# Estimates from a network trained on simulations (not first-principles results)

ML-r²SCAN run on a-SiO₂/a-HfO₂ interface with Ag–B oxide interlayer (cation ratio 75:25) (remark: a learned potential made the glass; this method failed a lab check; the HfO2 is largely crystalline) finished: Vth shift = -0.871 V
ML-r2SCAN+U run on NiGaNbO₅ in #15 finished: predicted band gap Eg = 2.83 eV
ML-r²SCAN run on ErAu on AlN(0001) finished: interfacial energy = 1.33 J/m²
ML-r2SCAN+rVV10 run on CsTlHgBr4 in P21/m finished: electron effective mass m* = 0.83 m_e
ML-r2SCAN+rVV10 run on Cs₁₆Ba₃Pt₂₁S₃₂ in #69 finished: electron effective mass m* = 2.22 m_e
ML-r²SCAN run on La2Ni3RuAs4 in P-4m2 finished: rigidity modulus = 61 GPa
ML-r²SCAN run on NiGeSe in #198, (Ni_Ge + Ge_Ni) defect complex, charge: 0 finished: energy required to interchange two atoms on nearby lattice sites = 2.89 eV
ML-r2SCAN+U run on Ba₄Co₃NbO₁₂ in #1 finished: mh* = 5.7 m_e
ML-r2SCAN+rVV10 run on hexagonal SrAgP (10-10)/cubic ScS (100) (remark: this method failed a lab check) finished: interface separation energy = 0.73 J/m²
ML-r²SCAN run on YPd₇(3 3 1) surface in #225 finished: work function φ = 4.32 eV
ML-r2SCAN+U and HSE06 run on Co₂(AsO₄)Br in #11 finished: high-frequency relative permittivity = 3.60
ML-r2SCAN with HSE06 band edges run on zinc(II) sulfide in #216, lithium-for-zinc substitution (Li_Zn) (remark: further charges may be stable) finished: acceptor level (0/-) above Ev = 0.25 eV